Machine-learning estimates, not calculations

Formula, Symmetry, Case, Theory, Remark, Result
wurtzite AlN, P63mc, "As on N's site next to interstitial vanadium (V, which isn't a vacancy)", ML-HSE06, shallow levels aren't counted, (+2/+3) triple donor level above the valence band 1.71 eV
sapphire (aluminum(III) oxide), -, complex formed by interstitial Fe and an O monovacancy, ML-predicted HSE06, shallow levels aren't counted, (+1/+2) double donor level above the valence band 3.7 eV